crystal; symmetry; theory; remark; result
glassy Si₀.₈₈Lu₀.₁₂O₀.₅₈N₀.₉₀₇; -; ML-r2SCAN; a learned potential made the glass; ε(0) 8.2
Mg8Ga3Sn2; Cmmm; ML-r2SCAN; -; B_0 47.3 GPa